{"formula": "In0.75Al0.25As0.625P0.375/Al0.4375Ga0.5625As0.75Sb0.25 on GaAs(001)", "xc": "ML-HSE06 + SOC", "remark": "this method failed a lab check", "electron barrier from In₀.₇₅Al₀.₂₅As₀.₆₂₅P₀.₃₇₅ into Al₀.₄₃₇₅Ga₀.₅₆₂₅As₀.₇₅Sb₀.₂₅ [eV]": 0.44}
{"formula": "Au3Ti on amorphous HfSiO4", "xc": "ML-r2SCAN", "remark": "a learned potential made the glass; this method failed a lab check", "effective work function [eV]": 4.39}
{"formula": "GdLu₃P₄O₁₆", "sg": "No. 13", "xc": "ML-r2SCAN", "mh* [m0]": 8.0}
{"formula": "CuBSe₂(110) (I-42d)/WS₂(0001) (P6₃/mmc) interface", "xc": "ML-r²SCAN+rVV10 with HSE06 band edges", "hole barrier from CuBSe₂ into WS₂ [eV]": -0.14}